Estimates for ideal, clean interfaces

surrogate r2SCAN+rVV10 run on Mo(110)/WN(10-10) finished: work of separation per unit area = 3.49 J/m2
surrogate r2SCAN+rVV10 run on Pt3Si(10-1)/HfSi(001) finished: work of separation per unit area = 3.75 J/m2
surrogate r2SCAN+rVV10 run on Co2MnSi(110)/BAs(110) (remark: this method failed a lab check: work of separation) finished: work of separation per unit area = 2.33 J/m2
surrogate r2SCAN+rVV10 run on Tc(10-10)/ZrN(100) finished: work of separation per unit area = 3.15 J/m2
surrogate r2SCAN+rVV10 run on Cmcm YSi(001) on Fm-3m Au(110) finished: work of separation per unit area = 2.89 J/m2
surrogate r2SCAN+rVV10 run on WSi2(001)/Fe3Al2Si4(001) finished: work of separation per unit area = 3.9 J/m2
surrogate r2SCAN+rVV10 run on Pd(111)/SrSn(001) finished: work of separation per unit area = 2.56 J/m2
surrogate r2SCAN+rVV10 run on AlB2(10-11)/LaGa2(10-12) finished: work of separation per unit area = 1.84 J/m2
surrogate r2SCAN+rVV10 run on Im-3m Fe(110) on Fm-3m CoSi2(111) finished: work of separation per unit area = 4.14 J/m2
surrogate r2SCAN+rVV10 run on PrMg2(110)/Rh2S3(010) (remark: this method failed a lab check: work of separation) finished: work of separation per unit area = 3.21 J/m2
surrogate r2SCAN+rVV10 run on Mo2N(101)/V2B3(111) finished: work of separation per unit area = 4.66 J/m2
surrogate r2SCAN+rVV10 run on Ti3Al(0001)/LaCu2(10-10) finished: work of separation per unit area = 3.07 J/m2
surrogate r2SCAN+rVV10 run on Pbca ZnAs(010) on Fm-3m KF(100) finished: work of separation per unit area = 0.24 J/m2
surrogate r2SCAN+rVV10 run on FeCo(110)/Y2C3(100) finished: work of separation per unit area = 2.63 J/m2
surrogate r2SCAN+rVV10 run on Cmcm YGe3(001) on P-3m1 SrZn2P2(0001) (remark: this method failed a lab check: work of separation) finished: work of separation per unit area = 1.17 J/m2
surrogate r2SCAN+rVV10 run on P21/m HfTe3(001) on Fd-3m Si(100) (remark: this method failed a lab check: work of separation) finished: work of separation per unit area = 0.9 J/m2
surrogate r2SCAN+rVV10 run on P4132 Ta3Al2C(100) on Fm-3m TaC(100) finished: work of separation per unit area = 3.39 J/m2
surrogate r2SCAN+rVV10 run on Sc2C(01-11)/IrO2(110) finished: work of separation per unit area = 6.43 J/m2
surrogate r2SCAN+rVV10 run on SrSn2As2(0001)/Ti5Al2C3(0001) finished: work of separation per unit area = 1.99 J/m2
surrogate r2SCAN+rVV10 run on Fm-3m LiF(100) on Pm-3m Na3OCl(100) finished: work of separation per unit area = 0.52 J/m2
surrogate r2SCAN+rVV10 run on CaF2(111)/CaMg2As2(0001) finished: work of separation per unit area = 0.46 J/m2
surrogate r2SCAN+rVV10 run on Y2Ti2O7(100)/NaF(100) finished: work of separation per unit area = 0.42 J/m2
surrogate r2SCAN+rVV10 run on P6/mmm LaGa2(0001) on I41/amd BaCu2O2(100) (remark: this method failed a lab check: work of separation) finished: work of separation per unit area = 1.64 J/m2
surrogate r2SCAN+rVV10 run on Fm-3m K2SnCl6(100) on Immm LiC(011) finished: work of separation per unit area = 0.23 J/m2